ML-DFT-r2SCAN gives tetragonal Ni5Pd4Ag in P4/mmm a ρ × λ (best axis) of 7.0 ×10⁻¹⁶ Ω m². ML-DFT-r2SCAN predicts that tetragonal Hf4FeIr3 in I4/mmm has a ρ × λ (best axis) of 12.6 ×10⁻¹⁶ Ω m².